Approximate values from a learned model for possibly hypothetical materials (not calculations):

an ML model of the study of a defect (r2SCAN, against HSE06's band edges, with one trapped carrier's self-interaction removed) run on InAl3P4 in P-43m, Na on Al's site (remark: further charges may be stable) finished: mid-gap defect formation energy in the most favourable chemical-potential limit = 2.4 eV
ML-r2SCAN+rVV10 with HSE06 band edges run on BaGeSiS4 in P21/m, Fe on Ge's site (remark: further charges may be stable) finished: transition level ε(0/-1) measured from the VBM = 2.8 eV
ML-r2SCAN run on Mn2Nb3B6 in Cmmm finished: estimated VBM–CBM gap = 0.0 eV
ML-r2SCAN+U run on Ba3RaTi6O16 in C2/m finished: shear modulus = 58 GPa